Estimated by a model fitted to DFT

| formula | symmetry | case | functional | result |
|---|---|---|---|---|
| baddeleyite (ZrO2) | - | S on O's site next to interstitial Be | ML-predicted HSE06 | binding energy (positive if they attract) (S_O(+2) + Be_i(+2) → S_O–Be_i(+4)) -0.44 eV |
| monoclinic HfO2 | P21/c | interstitial K next to interstitial Na | ML-HSE06 | fixed-charge binding energy (q = +2) -0.08 eV |
| tetragonal SrTiO3 | - | Ca on Ti's site next to Ta on Ti's site | ML-HSE06 | binding energy (positive if they attract) (between neutral defects) 2.3 eV |
| rhombohedral perovskite LaAlO3 | - | nearest-neighbour configuration of Sr substituting for Al and the Zr_Al substitutional defect | ML-predicted HSE06 | binding energy (positive if they attract) (between neutral defects) 4.82 eV |